Estimates from a network trained on simulations for known or invented materials:

| Crystal | Symmetry | Functional | Electrical resistivity at 300 K [μΩ·cm] |
|---|---|---|---|
| LiErSnPAu2 | Pm | ML-r2SCAN | 39.3 |
| FeOs2 | P6_3/mmc | ML-r2SCAN | 32.4 |
| ThRhGa | P-62m | ML-r2SCAN | 48 |
| Zr2Be2Ni3B3Mo2 | P-3m1 | ML-r2SCAN | 43.1 |
| Cr4Ga2CN | P-3m1 | ML-r2SCAN | 63 |
| Er4Ni7Sb6 | Im-3m | ML-r2SCAN | 72 |
| MgSiB2 | P4_2/mmc | ML-r2SCAN | 12.8 |
| Ta3Au | Pm-3n | ML-PBEsol + SOC | 123 |
| Mn21Fe3N8 | P42/n | ML-r2SCAN | 126 |
| Ta5Ti8Mo12W15 | R-3m | ML-r2SCAN | 11.6 |
| CuAg2P | P6_3cm | ML-r2SCAN | 43.0 |
| Y2N9Zn8 | R-3m | ML-r2SCAN | 72 |
| MnSc2 | Fd-3m | ML-PBEsol | 143 |
| Os3Mg | Pm-3n | ML-r2SCAN | 55 |
| YIr2 | P6/mmm | ML-PBEsol | 40.4 |
| Hf2ScN3 | P-3m1 | ML-PBEsol | 11.2 |
| LaPt2Au4 | I4/mmm | ML-r2SCAN | 19.2 |
| VCoIr | P6_3/mmc | ML-r2SCAN | 25.8 |
| ordered Mg0.5Zn2.5Te | Cmmm | ML-PBEsol | 38.4 |
| Ti3Te2Se4 | P-3m1 | ML-PBEsol + SOC | 85 |
| HoRh3Cu2 | P6/mmm | ML-r2SCAN | 29.1 |
| VCrFeGa | P2_1/m | ML-r2SCAN | 50 |
| Ti3Al2Cu2Ir2 | C2/m | ML-r2SCAN | 68 |
| HfTi3Ir4GeSb3 | R3m | ML-r2SCAN | 162 |